NaGdHgF6 in P3, neutral Gd vacancy defect (Vac_Gd), Gd-rich by ML-DFT-r2SCAN → defect formation energy 16.25 eV
Sr5Sb3 in P63/mcm, neutral Sr vacancy, Sr-rich by ML-r2SCAN+rVV10 → defect formation energy 1.52 eV
Y10Mn5Ge20B6Rh9 in P-4m2, neutral Ge vacancy defect (Vac_Ge), Ge-rich by ML-DFT-r2SCAN → defect formation energy 0.74 eV
Sc6NiGe2 in P-62m, neutral Sc vacancy defect (Vac_Sc), Sc-rich by ML-DFT-r2SCAN → defect formation energy 1.89 eV
Ti6Tc3WO21 in P21/m, neutral O vacancy defect (Vac_O), O-rich by ML-r2SCAN+rVV10 → defect formation energy 3.86 eV
Sr3Cu2O4Cl2 in I4/mmm, neutral Sr vacancy defect (Vac_Sr), Sr-rich by ML-DFT-r2SCAN → defect formation energy 6.92 eV
Sr2CdS3 in Pnma, neutral S vacancy defect (Vac_S), S-rich by ML-DFT-r2SCAN → defect formation energy 3.11 eV
CaGe(PO4)2 in C2/m, neutral P vacancy, P-rich by ML-DFT-r2SCAN → defect formation energy 12.68 eV
Mg2Al2Zn3Te8 in P1, neutral Zn vacancy defect (Vac_Zn), Zn-rich by ML-DFT-r2SCAN → defect formation energy 2.50 eV
Al4GeS4 in Pa-3, neutral Al vacancy defect (Vac_Al), Al-rich by ML-DFT-r2SCAN → defect formation energy 4.71 eV
Sr2Ta2Mo36N23 in Pmma, neutral Ta vacancy defect (Vac_Ta), Ta-rich by ML-DFT-r2SCAN → defect formation energy 2.99 eV
CsRbO2 in P-62m, neutral Cs vacancy defect (Vac_Cs), Cs-rich by ML-DFT-r2SCAN → defect formation energy 2.51 eV
Ca2ThTiO6 in Cmmm, neutral O vacancy defect (Vac_O), O-rich by ML-DFT-r2SCAN → defect formation energy 6.10 eV
Ag2Ir2O7 in Imma, neutral O vacancy defect (Vac_O), O-rich by ML-DFT-r2SCAN → defect formation energy 0.57 eV
silver tungsten sulfide in I-42m, neutral Ag vacancy defect (Vac_Ag), Ag-rich by ML-DFT-r2SCAN → defect formation energy 1.15 eV
IrSb in Pnma, neutral Sb vacancy, Sb-rich by ML-DFT-r2SCAN → defect formation energy 2.17 eV
CaRh2Ge in Fm-3m, neutral Ge vacancy defect (Vac_Ge), Ge-rich by ML-DFT-r2SCAN → defect formation energy 2.30 eV
Ti20Mo4N23 in P4/mmm, neutral N vacancy defect (Vac_N), N-rich by ML-DFT-r2SCAN → defect formation energy 0.42 eV
HfMo5N6 in P-62m, neutral N vacancy, N-rich by ML-DFT-r2SCAN → defect formation energy 1.53 eV
LaPrAgPb in F-43m, neutral La vacancy defect (Vac_La), La-rich by ML-DFT-r2SCAN → defect formation energy 1.46 eV
Ba3RuO5 in C2/m, neutral O vacancy defect (Vac_O), O-rich by ML-DFT-r2SCAN → defect formation energy 3.81 eV
Sc9Se2 in Pbam, neutral Sc vacancy defect (Vac_Sc), Sc-rich by ML-DFT-r2SCAN → defect formation energy 1.47 eV
La6AsP5 in C2/m, neutral P vacancy defect (Vac_P), P-rich by ML-r2SCAN+rVV10 → defect formation energy 2.81 eV
SrCaMg2Ti4N8 in R3m, neutral N vacancy defect (Vac_N), N-rich by ML-DFT-r2SCAN → defect formation energy 1.37 eV